Surrogate-model predictions

PtCoO2(01-12) (R-3m)/CoSn2(100) (I4/mcm) interface; ML-estimated r2SCAN+rVV10; work of separation W_sep: 1.65 J m-2
LaPb3(111) (Pm-3m)/NaInSe2(01-12) (R-3m) interface; ML-estimated r2SCAN+rVV10 (remark: this method failed a lab check: work of separation); work of separation W_sep: 0.63 J m-2
Pbcn CaNb2O6(100) on Cmc21 Ge2ON2(100); ML-estimated r2SCAN+rVV10; work of separation W_sep: 1.55 J m-2
LaPt2(111) (Fd-3m)/AlAs(110) (F-43m) interface; ML-estimated r2SCAN+rVV10 (remark: this method failed a lab check: work of separation); work of separation W_sep: 1.93 J m-2
R-3m PtCoO2(0001) on P63/mmc WSe2(0001); ML-estimated r2SCAN+rVV10 (remark: this method failed a lab check: work of separation); work of separation W_sep: 2.17 J m-2
CuAl2(211) (I4/mcm)/CaSnO3(0001) (R-3) interface; ML-estimated r2SCAN+rVV10 (remark: this method failed a lab check: work of separation); work of separation W_sep: 0.9 J m-2
PtS(110) (P4_2/mmc)/Zn2SnO4(001) (Imma) [spinel (100)] interface; ML-estimated r2SCAN+rVV10; work of separation W_sep: 1.48 J m-2
P4/mmm FePt(101) on P63/mcm Zr5Ge3(0001); ML-estimated r2SCAN+rVV10; work of separation W_sep: 3.28 J m-2
FeAl6(001) (Cmcm)/NdCd(100) (Pm-3m) interface; ML-estimated r2SCAN+rVV10; work of separation W_sep: 2.74 J m-2
F-43m CdS(110) on P4/nmm LaSF(001); ML-estimated r2SCAN+rVV10; work of separation W_sep: 0.71 J m-2
NbN(10-10) (P-6m2)/Ca2Ge(100) (Pnma) interface; ML-estimated r2SCAN+rVV10 (remark: this method failed a lab check: work of separation); work of separation W_sep: 1.35 J m-2
TaB(010) (Cmcm)/Ca3GeO(121) (Imma) interface; ML-estimated r2SCAN+rVV10 (remark: this method failed a lab check: work of separation); work of separation W_sep: 1.59 J m-2